Estimates, from a fitted model

For each compound: ML-estimated highest zone-centre phonon frequency [wavenumbers]; ML-estimated enthalpy of formation from the elements [eV/atom]; ML-estimated Debye temperature [K]
NbTlGe3O9 | 987, -2.01, 350
Sr2CoO3 | 593, -2.46, 400
NiGeO3 | 744, -1.72, 610
Li$_9$C$_{0.7}$H$_{3.3}$ (Pm-3m, #221) | 885, -0.20, 600
NdDyS$_3$ | 332, -2.35, 290
Zn0.6Fe0.4S (P63mc) | 358, -0.81, 310
ZnNbS$_3$ | 428, -1.06, 280
Si0.92Al0.08 (P63/mmc) | 510, 0.01, 540